# Predictions of a model fitted to DFT for real and hypothetical materials (not calculations)

With ML-DFT (r2SCAN), we obtain for a Pt3Sc/amorphous ZrO2 stack, with 7 O/nm² at the interface (remark: a learned potential made the glass; this method failed a lab check) an effective work function of 5.2 eV.
With ML-DFT (r2SCAN), we obtain for YNiGe2 in Cmcm (remark: without LO-TO splitting) a top optical phonon of 295 cm-1.
Calculations on AlP(001) covered by ErSi with ML-DFT (r2SCAN) yield an interface energy of 0.0 J/m².
Calculations on a-(Bi0.6B0.4)2O3 with ML-r2SCAN+rVV10 (remark: a learned potential made the glass) yield a formation energy of -1.8 eV/atom.